compound & method & remark & valence band offset Ev(first layer) − Ev(second layer) [eV] \\
\hline
SrSn0.5Zr0.5O3/Sr0.5Ba0.5ZrO3 heterojunction grown on CaZrO3(001) & an ML model of a dielectric-dependent hybrid with spin–orbit coupling & this method failed a lab check & -0.24 \\
Sr0.5Pb0.5HfO3/CaSnO3 on AgTa0.75Nb0.25O3(001) & an ML model of a dielectric-dependent hybrid with spin–orbit coupling & this method failed a lab check & 1.63 \\
SrTiO3/Sr0.5Ba0.5TiO3 heterojunction grown on PbHf0.75Ti0.25O3(001) & an ML model of a dielectric-dependent hybrid with spin–orbit coupling & this method failed a lab check & 0.06 \\
β-AlGa0.75In0.25O3/β-Al1.25In0.25Ga0.5O3 heterojunction grown on β-Ga2O3(010) & an ML model of a dielectric-dependent hybrid with spin–orbit coupling & this method failed a lab check & 0.06 \\
Sr0.5Pb0.5Zr0.25Ge0.75O3/PbTiO3 heterojunction grown on SrTiO3(001) & an ML model of a dielectric-dependent hybrid with spin–orbit coupling & this method failed a lab check & -0.39 \\
Ca0.5Sr0.5TiO3/Ba0.5Pb0.5Zr0.5Ge0.5O3 heterojunction grown on AgNbO3(001) & an ML model of a dielectric-dependent hybrid with spin–orbit coupling & this method failed a lab check & -0.44 \\
Na0.5K0.5NbO3/Pb0.5Ba0.5HfO3 heterojunction grown on SrTiO3(001) & an ML model of a dielectric-dependent hybrid with spin–orbit coupling & this method failed a lab check & -0.73 \\
β-Al1.25Ga0.75O3/β-Al0.5In0.25Ga1.25O3 on β-AlIn0.5Ga0.5O3(010) & an ML model of a dielectric-dependent hybrid with spin–orbit coupling & this method failed a lab check & -0.16 \\
KNb0.5Ta0.5O3/SrTi0.25Hf0.75O3 heterojunction grown on LaIn0.5Lu0.5O3(001) & an ML model of a dielectric-dependent hybrid with spin–orbit coupling & this method failed a lab check & 0.38 \\
Bi0.5La0.5ScO3/AgSbO3 heterojunction grown on SrTiO3(001) & an ML model of a dielectric-dependent hybrid with spin–orbit coupling & this method failed a lab check & 0.32 \\
AgNbO3/Ba0.5Ca0.5ZrO3 on KTaO3(001) & an ML model of a dielectric-dependent hybrid with spin–orbit coupling & this method failed a lab check & 1.17 \\
BaZrO3/BiInO3 heterojunction grown on BiAl0.5Y0.5O3(001) & an ML model of a dielectric-dependent hybrid with spin–orbit coupling & this method failed a lab check & -1.17 \\
Ba0.5Pb0.5Zr0.5Hf0.5O3/KSb0.5Ta0.5O3 heterojunction grown on BaSn0.5Ti0.5O3(001) & an ML model of a dielectric-dependent hybrid with spin–orbit coupling & this method failed a lab check & 0.94 \\
β-Al0.25In0.25Ga1.5O3/β-Ga0.5Al1.5O3 heterojunction grown on β-Ga2O3(001) & an ML model of a dielectric-dependent hybrid with spin–orbit coupling & this method failed a lab check & 0.29 \\
BaZrO3/LaGaO3 heterojunction grown on La0.5Bi0.5Ga0.75In0.25O3(001) & an ML model of a dielectric-dependent hybrid with spin–orbit coupling & this method failed a lab check & -0.24 \\
SrSnO3/SrZrO3 heterojunction grown on BaSn0.5Ti0.5O3(001) & an ML model of a dielectric-dependent hybrid with spin–orbit coupling & this method failed a lab check & -0.16 \\
La0.5Bi0.5Al0.5Sc0.5O3/Na0.5K0.5TaO3 heterojunction grown on NdScO3(001) & an ML model of a dielectric-dependent hybrid with spin–orbit coupling & this method failed a lab check & 0.67 \\
YIn0.75Al0.25O3/NaSbO3 heterojunction grown on PbTiO3(001) & an ML model of a dielectric-dependent hybrid with spin–orbit coupling & this method failed a lab check & 0.81 \\
LaLuO3/SrGe0.75Ti0.25O3 heterojunction grown on Ba0.5Ca0.5ZrO3(001) & an ML model of a dielectric-dependent hybrid with spin–orbit coupling & this method failed a lab check & 0.03 \\
BaHf0.75Zr0.25O3/PbHfO3 heterojunction grown on PbHfO3(001) & an ML model of a dielectric-dependent hybrid with spin–orbit coupling & this method failed a lab check & -1.12 \\
KNb0.5Ta0.5O3/NaSb0.5Ta0.5O3 heterojunction grown on EuInO3(001) & an ML model of a dielectric-dependent hybrid with spin–orbit coupling & this method failed a lab check & 0.44 \\
KNb0.75Ta0.25O3/KNb0.5Ta0.5O3 heterojunction grown on KTaO3(001) & an ML model of a dielectric-dependent hybrid with spin–orbit coupling & this method failed a lab check & 0.06 \\
β-AlGa0.5In0.5O3/β-Ga1.5In0.5O3 heterojunction grown on β-Al0.5Ga1.5O3(010) & an ML model of a dielectric-dependent hybrid with spin–orbit coupling & this method failed a lab check & -0.09 \\
PbHfO3/BaZrO3 heterojunction grown on Sr0.5Pb0.5SnO3(001) & an ML model of a dielectric-dependent hybrid with spin–orbit coupling & this method failed a lab check & 1.14 \\
β-Ga1.5In0.5O3/β-AlGaO3 heterojunction grown on β-In0.5Ga1.5O3(−201) & an ML model of a dielectric-dependent hybrid with spin–orbit coupling & this method failed a lab check & 0.27 \\
BaSn0.25Ti0.75O3/AgTaO3 on SrTiO3(001) & an ML model of a dielectric-dependent hybrid with spin–orbit coupling & this method failed a lab check & -0.56 \\
SrTi0.5Sn0.5O3/Bi0.5Y0.5ScO3 heterojunction grown on PrScO3(001) & an ML model of a dielectric-dependent hybrid with spin–orbit coupling & this method failed a lab check & -1.11 \\
Na0.5K0.5TaO3/Ba0.5Ca0.5Zr0.25Hf0.75O3 heterojunction grown on BaTiO3(001) & an ML model of a dielectric-dependent hybrid with spin–orbit coupling & this method failed a lab check & 0.27 \\
AgNbO3/LaScO3 heterojunction grown on PbSnO3(001) & an ML model of a dielectric-dependent hybrid with spin–orbit coupling & this method failed a lab check & 0.89 \\
β-Al0.25In0.25Ga1.5O3/β-Ga1.75In0.25O3 heterojunction grown on β-Al0.5In0.25Ga1.25O3(−201) & an ML model of a dielectric-dependent hybrid with spin–orbit coupling & this method failed a lab check & -0.01 \\
Sr0.5Pb0.5Hf0.5Ge0.5O3/PbGe0.5Ti0.5O3 heterojunction grown on NaTa0.75Nb0.25O3(001) & an ML model of a dielectric-dependent hybrid with spin–orbit coupling & this method failed a lab check & -0.23 \\
LaScO3/Ba0.5Pb0.5HfO3 on BiAl0.75Sc0.25O3(001) & an ML model of a dielectric-dependent hybrid with spin–orbit coupling & this method failed a lab check & -0.50 \\